# ML estimates (not simulated directly)

Q: What does ML-r2SCAN with HSE06 band edges give for AlGaSb2(001) covered by YIr (remark: this method failed a lab check)?
A: The φBn is 0.24 eV.

Q: What does ML-r2SCAN with HSE06 band edges give for 3C-SiC(110) covered by MoPt2Si3 (remark: this method failed a lab check)?
A: The φBn is 0.57 eV.